Surrogate-model predictions

* SiC (P63mc), Zr_C + V_C complex carrying total charge +4, 4H: ML-predicted r2SCAN kinetic barrier to long-range diffusion 5.02 eV
* AlAs, Se atom at an interstitial site, q = +2, zinc-blende: ML-predicted HSE06 migration energy 1.42 eV
* GeO2, Co_int with charge +1, α-quartz: estimated HSE06 migration barrier 0.26 eV
* CaF2, -2 state of Ge on interstitial sites, fluorite-type: ML-r2SCAN diffusion barrier 0.99 eV
* ZrSiO4 (I41/amd), Ni_i in the +3 charge state, zircon-type: surrogate r2SCAN migration enthalpy 0.57 eV
* GaP (F-43m), N migration by the interstitial mechanism, zinc-blende, charge 0: ML-HSE06 rate-limiting migration barrier 1.39 eV
* Y3Al5O12, In(i), q = +1, garnet: estimated HSE06 migration barrier 0.77 eV
* ZnTe, C_Te–V_Te complex, q = +2, zinc-blende: estimated r2SCAN energy barrier for diffusion (excluding formation) 1.62 eV
* ZnS (F-43m), interstitial W atom with charge 0, zinc-blende: estimated r2SCAN migration barrier 1.19 eV
* AlN (P63mc), Mo interstitial, q = +3, wurtzite: ML-estimated HSE06 migration barrier 2.25 eV